Formula  Theory  Unrelaxed W_sep [J/m2]
monolayer WS2 on Os(0001)  ML-r2SCAN+rVV10  1.3
Pd (100)/single-layer arsenene junction  ML-r2SCAN+rVV10  2.2
Mo (111)/single-layer PdS2 junction  ML-r2SCAN+rVV10  5.3
monolayer GeSe on Td-WTe2  ML-r2SCAN+rVV10  0.3
Nb (110)/single-layer h-BN junction  ML-r2SCAN+rVV10  1.0
monolayer ZrS2 on NiAl(110)  ML-r2SCAN+rVV10  0.9
Ti (10-11)/single-layer PtSe2 junction  ML-r2SCAN+rVV10  5.0
graphite/single-layer GeS junction  ML-r2SCAN+rVV10  0.3
V (110)/single-layer SnSe junction  ML-r2SCAN+rVV10  4.4
ZrC (100)/single-layer HfS2 junction  ML-r2SCAN+rVV10  0.8
Ag (100)/single-layer h-BN junction  ML-r2SCAN+rVV10  0.4
HfN (100)/single-layer h-BN junction  ML-r2SCAN+rVV10  0.5
CuZn (110)/single-layer TiS3 junction  ML-r2SCAN+rVV10  0.7
ZrC (100)/single-layer InSe junction  ML-r2SCAN+rVV10  0.5
Al (100)/single-layer SnS2 junction  ML-r2SCAN+rVV10  7.5
TiS2/single-layer PbI2 junction  ML-r2SCAN+rVV10  0.2
Y (10-10)/single-layer MoSSe (S side down) junction  ML-r2SCAN+rVV10  3.0
Ni (100)/single-layer MoSi2N4 junction  ML-r2SCAN+rVV10  0.8
Al (111)/single-layer TiS3 junction  ML-r2SCAN+rVV10  1.4
monolayer Bi2Se3 on NiTe2  ML-r2SCAN+rVV10  0.3
Pd (100)/single-layer SnSe2 junction  ML-r2SCAN+rVV10  2.6
Au (110)/single-layer BiOI junction  ML-r2SCAN+rVV10  0.5
TiS2/single-layer MoSe2 junction  ML-r2SCAN+rVV10  0.3
TiN (110)/single-layer α-In2Se3 (octahedral In down) junction  ML-r2SCAN+rVV10  3.1